Machine-learning estimates, not calculations

Within surrogate r2SCAN+rVV10, NiSi(111) [Pnma] on top of Cu(100) [Fm-3m] is found to have a W_sep of 3.45 J m-2.
La(001) on a ZnAl₂O₄(001) substrate was studied in surrogate r2SCAN+rVV10 (remark: this method failed a lab check: a work of adhesion's change between two substrates), where its W_sep equals 1.68 J m-2.
YCu₅(0001) [P6/mmm] on top of Pt(111) [Fm-3m] was studied in surrogate r2SCAN+rVV10, where its W_sep equals 5.15 J m-2.
P-43m Cu3TaSe4(100) on R-3m NaInSe2(10-14) was studied in surrogate r2SCAN+rVV10, where its W_sep equals 0.67 J m-2.